Surrogate-model predictions

According to ML-hybrid DFT (HSE06), the Fe–Ge complex (Fe<sub>Y</sub>–Ge<sub>Y</sub>) in bixbyite Y<sub>2</sub>O<sub>3</sub> has a complex binding energy ((Fe<sub>Y</sub>–Ge<sub>Y</sub>)′′ from Fe<sub>Y</sub>′ + Ge<sub>Y</sub>′, positive means attraction) of 0.23 eV.

At the estimated hybrid DFT (HSE06) level, the Mo–Ti complex (Mo<sub>In</sub>–Ti<sub>In</sub>) in bixbyite In<sub>2</sub>O<sub>3</sub> shows a complex binding energy ((Mo<sub>In</sub>–Ti<sub>In</sub>)<sup>••••</sup> from Mo<sub>In</sub><sup>•••</sup> + Ti<sub>In</sub><sup>•</sup>, positive means attraction) of -0.76 eV.